Estimates for ideal, clean interfaces

Calculations on Pnma Co2Si(101) on P63/mmc C(0001) with ML-predicted r²SCAN+rVV10 yield a work of separation of 0.8 J/m². Calculations on In(101) covered by Nb₂GaC(0001) with ML-predicted r²SCAN+rVV10 yield a work of separation of 3.2 J/m². With ML-predicted r²SCAN+rVV10, we obtain for CuS(0001) covered by ScSi(010) a work of separation of 2.4 J/m². Calculations on I-4 Zr3Te(110) on P4/mmm MnPd(101) with ML-predicted r²SCAN+rVV10 yield a work of separation of 3.7 J/m². With ML-predicted r²SCAN+rVV10, we obtain for TaSi₂(101̄0) covered by Nb(100) a work of separation of 4.8 J/m². With ML-predicted r²SCAN+rVV10, we obtain for BiGaO₃(001) covered by K₃OI(100) a work of separation of 1.5 J/m². Calculations on P6/mmm ThNi2(10-10) on Cmcm Fe3Al2Si4(001) with ML-predicted r²SCAN+rVV10 yield a work of separation of 4.4 J/m². With ML-predicted r²SCAN+rVV10, we obtain for a film of Ca(001) on N-terminated TaN(112̄1) (ε-TaN structure) (remark: this method has passed no lab check, and failed one on pairs that react) a work of separation of 2.4 J/m². Calculations on IrSi(101) covered by CoPt(100) with ML-predicted r²SCAN+rVV10 yield a work of separation of 3.7 J/m². With ML-predicted r²SCAN+rVV10, we obtain for KF(100) covered by Ag(111) (remark: this method failed a lab check: work of separation) a work of separation of 0.3 J/m². Calculations on tetragonal BaTiO₃(100) covered by Ce₂N₂Se(011̄1) with ML-predicted r²SCAN+rVV10 yield a work of separation of 1.7 J/m². With ML-predicted r²SCAN+rVV10, we obtain for PtTe(0001) covered by Pt₂Te₃(0001) a work of separation of 0.6 J/m². Calculations on FeSi(110) covered by Pt(110) with ML-predicted r²SCAN+rVV10 (remark: this method failed a lab check: work of separation) yield a work of separation of 4.4 J/m². With ML-predicted r²SCAN+rVV10, we obtain for TiSi₂(111) [Fddd] covered by HfSi₂(001) a work of separation of 2.2 J/m². With ML-predicted r²SCAN+rVV10, we obtain for a film of Pt(111) on HfO₂(110) (polar orthorhombic hafnia structure) (remark: this method failed a lab check: a work of adhesion's change between two substrates) a work of separation of 1.7 J/m². Calculations on HgCdO₂(100) covered by MgSiN₂(100) with ML-predicted r²SCAN+rVV10 yield a work of separation of 1.6 J/m². Calculations on TmIn₃(100) covered by ZrMo₂(110) with ML-predicted r²SCAN+rVV10 yield a work of separation of 3.3 J/m². With ML-predicted r²SCAN+rVV10, we obtain for CuS₂(100) covered by HfC(100) a work of separation of 1.2 J/m². Calculations on LaZn₅(101̄0) covered by TiAl(110) with ML-predicted r²SCAN+rVV10 yield a work of separation of 2.8 J/m². Calculations on V₂C(110) covered by Mo₂C(010) with ML-predicted r²SCAN+rVV10 yield a work of separation of 5.5 J/m². With ML-predicted r²SCAN+rVV10, we obtain for a film of CuPd(110) on LaScO₃(001) (orthorhombic perovskite structure) (remark: this method failed a lab check: a work of adhesion's change between two substrates) a work of separation of 1.4 J/m². Calculations on ScGe(010) covered by Ti(101̄0) with ML-predicted r²SCAN+rVV10 yield a work of separation of 2.9 J/m². Calculations on Bi₂O₂Se(112) covered by Bi₃Se₄(0001) with ML-predicted r²SCAN+rVV10 (remark: this method failed a lab check: work of separation) yield a work of separation of 0.3 J/m². With ML-predicted r²SCAN+rVV10, we obtain for CoSn(101̄0) covered by TaB₂(0001) a work of separation of 4.4 J/m². Calculations on CaIn₂P₂(0001) covered by Ho(0001) with ML-predicted r²SCAN+rVV10 (remark: this method failed a lab check: work of separation) yield a work of separation of 2.4 J/m². With ML-predicted r²SCAN+rVV10, we obtain for Li(100) covered by Ni₂B(101) a work of separation of 2.7 J/m². Calculations on Ti₂Se(100) covered by TaS₃(101̄) with ML-predicted r²SCAN+rVV10 yield a work of separation of 3.5 J/m². With ML-predicted r²SCAN+rVV10, we obtain for FeNi₃(100) covered by PrHg(100) a work of separation of 3.6 J/m². With ML-predicted r²SCAN+rVV10, we obtain for R-3 La4Ti3O12(0001) on P63/mmc WS2(0001) a work of separation of 0.5 J/m². With ML-predicted r²SCAN+rVV10, we obtain for R-3m Y2C(0001) on P4/mmm PdHg(101) a work of separation of 2.8 J/m². Calculations on Ba₂CaWO₆(110) covered by FeAl₃Si₂(001) with ML-predicted r²SCAN+rVV10 (remark: this method failed a lab check: work of separation) yield a work of separation of 2.4 J/m². Calculations on Ag₃AsSe₃(112̄0) covered by Pd₃S(001) with ML-predicted r²SCAN+rVV10 (remark: this method failed a lab check: work of separation) yield a work of separation of 1.7 J/m².